These notes report only estimates from a machine-learned model of what the named methods would give, not calculations or measurements. Some random noise has been added.

Estimated HSE06 puts the binding energy (cost of moving the two defects far apart, all species neutral) for B occupying one Ge site and the Zn_i defect side by side in SiGe (F-43m) at 1.0 eV.
Note that the estimated HSE06 neutral-state binding energy for the nearest-neighbour configuration of Au at a site normally held by Zn and Re on the Zn sublattice in zinc-blende ZnTe is about 2.4 eV.
If you need the work of adhesion (energy per area to part the interface into relaxed surfaces, leaving the impurity where the energy is lower) for the Sn(100)/RuSi(110) (caesium chloride structure) interface after the addition of Cr at a coverage of 0.62 ML (remark: this method has passed no lab check, and failed one on pairs that react), estimated r2SCAN+rVV10 gives 2.6 J/m².
As for the Mn5Ge3/SiGe(110) heterointerface hosting interstitial Ti (remark: an idealized interface), the segregation energy (minimum dopant energy over interface sites minus its energy within the semiconductor) with estimated r2SCAN comes out at -2.1 eV.
System: an interstitial Ta atom at the Sb/Ge(110) interface (remark: an idealized interface); functional: estimated r2SCAN; segregation energy (minimum dopant energy over interface sites minus its energy within the semiconductor): -2.00 eV.
Q: What is the estimated HSE06 binding energy (energy released when two neutral defects form a neutral pair) for the Ga_Si substitutional defect as a nearest neighbour of Li at a site normally held by Ge in SiGe? A: 1.06 eV.
Checked the estimated HSE06 pairwise binding energy for the first-neighbour pair formed by substitutional Ba on the Si site and an interstitial F atom in Si (remark: all defects neutral) and got 2.12 eV.
According to estimated HSE06, the interstitial-to-cluster binding energy for a single H interstitial trapped by a vacant site bordered by one P in substitutional positions in silicon (remark: all defects neutral) equals 2.5 eV.
Estimated HSE06 puts the defect-defect binding energy for Si containing an interstitial Ti atom and substitutional Mg as nearest neighbours (remark: all defects neutral) at about 2.1 eV.
